Machine-learning estimates for possibly hypothetical materials.

When cesium cobalt fluoride (Cs2CoF5) (space group No. 47) is calculated with ML-r²SCAN+U, the predicted band gap is 2.38 eV.
We ran ML-r2SCAN on BaBe2Si2O7 (space group No. 62) and found that its predicted band gap is 6.44 eV.
We ran ML-r²SCAN+rVV10 on lead mercury sulfide (PbHgS) (space group No. 67) and found that its bare plasma frequency ω_pl is 2.11 eV.
When barium neodymium actinium oxide (Ba2Nd2Ac4O11) (space group No. 10) is calculated with ML-r²SCAN+U, the bulk modulus B is 99 GPa.
When the junction between SrxPb1−xTiO3 (x = 0.5) and LaxY1−xLuO3 (x = 0.5) on SrZr0.25Sn0.75O3(001) is calculated with an ML model of a dielectric-dependent hybrid+SOC (remark: this method failed a lab check), the conduction band step from the first layer to the second layer is 3.45 eV.
We ran ML-DD-RSH-CAM on a Li_Ca center in calcium zinc ruthenium oxide (Ca2ZnRuO5) (space group No. 5) (remark: further charges may be stable) and found that its (0/-1) defect level above the top of the valence band is 0.99 eV.
When the junction between In0.8125Ga0.1875As0.6875P0.3125 and Al0.375Ga0.625As0.5625Sb0.4375 on GaAs(001) is calculated with ML-HSE06+SOC (remark: this method failed a lab check), the conduction band step from the first layer to the second layer is 0.75 eV.
When the junction between LaAlxSc1−xO3 (x = 0.75) and LaAlO3 on SrTiO3(001) is calculated with an ML model of a dielectric-dependent hybrid+SOC (remark: this method failed a lab check), the conduction band step from the first layer to the second layer is -0.55 eV.
We ran ML-r2SCAN on the Cs2Ga2TeSe3(012) surface (space group No. 1) and found that its surface formation energy is 0.20 J m⁻².
We ran ML-r²SCAN with HSE06 band edges on a V_Na center in Na3NbO4 (trisodium niobate) (space group No. 15) (remark: further charges may be stable) and found that its (0/-1) defect level above the top of the valence band is 1.34 eV.
When lutetium magnesium oxide (Lu2Mg3O6) (space group No. 160) is calculated with ML-r2SCAN, the high-frequency dielectric constant ε_∞ is 3.44.
When a V_C^{0} center in Hf4BW4C4F (space group No. 12) (C-rich growth conditions) is calculated with ML-r2SCAN, the defect formation enthalpy ΔH_f is 1.39 eV.
When Sr4Ir3PtO12 (space group P6322) is calculated with ML-r2SCAN, the bare plasma frequency ω_pl is 0.86 eV.
We ran ML-HSE06 on strontium ruthenium hydride (SrRuH8) (space group No. 142) and found that its predicted band gap is 4.40 eV.
When Rh and Ru on each other's sites in Ca2RuRh3Si4 (space group P-4m2) (charge: 0) is calculated with ML-r2SCAN, the antisite pair formation energy (nearby sites) is -0.09 eV.
We ran ML-r²SCAN+rVV10 with HSE06 band edges on P63/mmc V2AlC(0001) on Pnma Sr3SiO(100) (remark: this method failed a lab check) and found that its n-type Schottky barrier is 0.76 eV.
When Cs2SnTe3O12 (space group R-3m) is calculated with ML-r2SCAN, the average electron effective mass is 0.32 m_0.
We ran ML-HSE06+SOC on the junction between CdS1−xTex (x = 0.25) and Al0.5625Ga0.4375As0.4375Sb0.5625 on GaP(001) (remark: this method failed a lab check) and found that its valence band step from the second layer to the first layer is -1.08 eV.
We ran ML-r²SCAN+rVV10 on barium bismuth rhodium selenide (Ba3BiRhSe6) (space group No. 2) and found that its modulus of rigidity is 22.8 GPa.
We ran an ML model of a learned potential on a-Ge16Sb9Te75 and found that its specific mass is 5.59 g/cc.
We ran ML-r²SCAN+rVV10 on the Sc(10-10)/1L BiOBr contact and found that its unrelaxed W_sep is 2.23 J m⁻².
When the (021) surface of HfGeSi (space group Cmcm) is calculated with an ML model of the study of adsorption in HSE06 (starting from r²SCAN's structures), the E_ad of H using HSE06 is -0.22 eV.
When the junction between PbGeO3 and NaTaO3 on Ba0.5Pb0.5TiO3(001) is calculated with an ML model of a dielectric-dependent hybrid+SOC (remark: this method failed a lab check), the valence band step from the second layer to the first layer is 0.96 eV.
When K5Bi4SbSe2S8 (space group R-3m) is calculated with ML-DD-r²SCANH with r²SCAN's spin-orbit coupling, the predicted band gap is 1.35 eV.
We ran an ML model of a dielectric-dependent hybrid+SOC on the junction between β-Al0.25In0.25Ga1.5O3 and β-AlGaO3 on β-Al1.25In0.25Ga0.5O3(010) (remark: this method failed a lab check) and found that its conduction band step from the first layer to the second layer is 1.17 eV.
When Hg-doped Pt at 450 K is calculated with ML-r2SCAN, the grain boundary segregation free energy is -0.37 eV.
When Co11Fe80Zr9 amorphous alloy is calculated with ML-r2SCAN (remark: a learned potential made the glass), the ΔE_f is 0.07 eV/atom.
When Al3Ga3As2O6 (space group No. 6) is calculated with ML-r²SCAN+rVV10, the bulk modulus B is 99 GPa.
When a-Sn0.47Zn0.34W0.19O1.85 is calculated with ML-r2SCAN (remark: a learned potential made the glass), the ε(0) is 14.7.
We ran ML-HSE06+SOC on InP0.375Sb0.625/In0.6875Al0.3125As0.875P0.125 on In0.25Al0.75Sb(001) (remark: this method failed a lab check) and found that its conduction band step from the first layer to the second layer is -0.06 eV.
We ran an ML model of the study of a defect (r²SCAN+rVV10, against HSE06's band edges) on an O_P center in silver phosphide (AgP15) (space group No. 2) (remark: further charges may be stable) and found that its defect formation enthalpy at mid-gap E_F under the growth conditions most favourable to the defect is 1.60 eV.
We ran ML-r²SCAN+rVV10 with HSE06 band edges on CaSO4(010) (Cmcm) covered by SrCl2(110) (Fm-3m) and found that its valence band step from the substrate to the film is 0.87 eV.